Surrogate-model predictions

compound	system	method	result
β-Si3N4	Na–vacancy complex (NaSi–VSi)	surrogate hybrid DFT (HSE06)	pair binding energy (energy released on pairing) for (Na_Si–v_Si)′ from Na_Si′ + v_Si^× 2.92 eV
θ-Al2O3	interstitial Pd (Pd_i) diffusion, q=+1	ML-estimated hybrid DFT (HSE06)	migration barrier 0.35 eV